1. (111) pyrite-type N2Si surface, from the bulk band edges: ML-HSE06 IP 7.50 eV
2. hafnium niobium chromium boride Hf8NbCr3B8 (P6/mmm): ML-r2SCAN, quasi-harmonic to first order α_V/3 at room temperature (r2SCAN) 6.1 ×10⁻⁶ K⁻¹